Calculated results with some random noise added

compound  case  method  remark  result
4H-SiC  F on C's site next to Ge on Si's site  approximate HSE06  -  charge-conserving binding energy for F_C(+1) + Ge_Si(0) → F_C–Ge_Si(+1) 0.54 eV
Hf0.5Zr0.5O2 in hafnia's polar orthorhombic form, with Hf and Zr in alternate (001) planes  Si on Hf's site next to a vacancy of Hf  approximate HSE06  the host may rearrange around Si_Hf–v_Hf(0); the host may rearrange around Si_Hf–v_Hf(-1)  transition level above valence band (0/-1) 1.54 eV